Surrogate-model predictions for known or invented materials (not first-principles results):

Calculations on the (102) surface of AlPtTi2 [P4/mmm, No. 123] with ML-DFT (r2SCAN) yield a vacuum work function of 4.27 eV. With ML-DFT (r2SCAN), we obtain for the (11-21) surface of Ni6Ge2B [P-62m, No. 189] a vacuum work function of 4.91 eV. Calculations on the (130) surface of Mg2PdY [Cmcm, No. 63] with ML-DFT (r2SCAN) yield a vacuum work function of 3.53 eV. With ML-r²SCAN+rVV10, we obtain for the (001) surface of InCu2La3 [P4/mmm, No. 123] a vacuum work function of 3.81 eV. With ML-DFT (r2SCAN), we obtain for the (010) surface of BiSnLa2 [Cmcm, No. 63] a vacuum work function of 3.77 eV. With ML-DFT (r2SCAN), we obtain for the (10-1) surface of CoZrSc3 [C2/m, No. 12] a vacuum work function of 3.21 eV. Calculations on the (111) surface of Ag2Ti [Fddd, No. 70] with ML-DFT-LDA yield a vacuum work function of 4.33 eV. With ML-DFT (r2SCAN), we obtain for the (10-11) surface of Co3Ca2S2 [R-3m] a vacuum work function of 3.13 eV.